Formula & Theory & Remark & E-modulus [GPa] \\
\hline
amorphous Hf90Si10 oxynitride with 50% N & ML-r²SCAN+rVV10 & a learned potential made the glass & 164 \\
a-(La₂O₃)₀.₅₇(Ta₂O₅)₀.₄₃ & ML-r²SCAN+rVV10 & a learned potential made the glass & 85 \\
a-Ge₃₈Te₅₃S₉ (at.%) & ML-r²SCAN+rVV10 & a learned potential made the glass & 25 \\
a-Ti₂As₂₁Te₇₇ (at.%) & ML-r²SCAN+rVV10 & a learned potential made the glass & 19 \\
non-crystalline SiTaOxNy (Si:Ta = 73:27, O:N = 66:34) & ML-r²SCAN+rVV10 & a learned potential made the glass & 115 \\
amorphous Mo55B26Ti19 oxide & ML-r²SCAN+rVV10 & a learned potential made the glass & 47 \\
Hf₇₆Al₂₄ metallic glass (at.%) & ML-r²SCAN & a learned potential made the glass; the modulus is about 15% above a fully relaxed glass's & 107 \\
amorphous Sn71Sc29 oxide & ML-r²SCAN+rVV10 & a learned potential made the glass & 131 \\
amorphous Ag36Ga14Te14S36 & ML-r²SCAN+rVV10 & a learned potential made the glass & 38 \\
amorphous Co49In28Al23 oxide & ML-r²SCAN+rVV10 & a learned potential made the glass & 113 \\
amorphous Hf58Pd42 oxide & ML-r²SCAN+rVV10 & a learned potential made the glass & 115 \\
Co₆₃Si₃₇ metallic glass (at.%) & ML-r²SCAN & a learned potential made the glass; the modulus is about 15% above a fully relaxed glass's & 190 \\
amorphous Zn43Sn30In27 oxide & ML-r²SCAN+rVV10 & a learned potential made the glass & 110 \\
a-In₂O₃–Ga₂O₃–SnO₂ (66.7 mol% In₂O₃, 13.5 mol% Ga₂O₃, 19.8 mol% SnO₂) & ML-r²SCAN+rVV10 & a learned potential made the glass & 112 \\
a-Sb₄Te₈₁S₁₅ (at.%) & ML-r²SCAN+rVV10 & a learned potential made the glass & 19 \\
a-Al₀.₃₅Si₀.₂₈B₀.₁₉Zr₀.₁₈O₀.₅₃₂N₀.₇₉₈ & ML-r²SCAN+rVV10 & a learned potential made the glass & 161 \\
a-(Bi₂O₃)₀.₃₈₃(Ga₂O₃)₀.₂₂₆(Al₂O₃)₀.₁₃(SnO₂)₀.₂₆₁ & ML-r²SCAN+rVV10 & a learned potential made the glass & 71 \\
a-(HfO₂)₀.₅₄₉(Al₂O₃)₀.₂₄₈(SiO₂)₀.₁₄₄(La₂O₃)₀.₀₅₉ & ML-r²SCAN+rVV10 & a learned potential made the glass & 129 \\
a-Mg₀.₆₃Zr₀.₂₆Ca₀.₁₁O₀.₇₅₃N₀.₃₃₈ & ML-r²SCAN+rVV10 & a learned potential made the glass & 120 \\
Ta₆₄Hf₂₇P₉ metallic glass (at.%) & ML-r²SCAN & a learned potential made the glass; the modulus is about 15% above a fully relaxed glass's & 135 \\
a-Ge₂₉As₁₄S₅₇ (at.%) & ML-r²SCAN+rVV10 & a learned potential made the glass & 21 \\
a-Si₀.₈₇B₀.₁₃O₁.₇₉₃N₀.₀₉₄ & ML-r²SCAN+rVV10 & a learned potential made the glass & 66 \\
a-Zr₀.₉Ba₀.₁O₀.₇₀₆N₀.₇₉₆ & ML-r²SCAN+rVV10 & a learned potential made the glass & 127 \\
a-Ti₄₈Sr₁₄H₃₈ (at.%) & ML-r²SCAN & a learned potential made the glass; the modulus is about 15% above a fully relaxed glass's & 63 \\